Surrogate-model predictions

formula  method  remark  ideal work of separation [J m-2]
orthorhombic YGe3(010)/tetragonal ZrO2(001) junction  surrogate r2SCAN+rVV10  this method failed a lab check: work of separation  1.54
fluorite-structured BaF2(110)/La(111) interface  surrogate r2SCAN+rVV10  this method failed a lab check: a work of adhesion's change between two substrates  0.75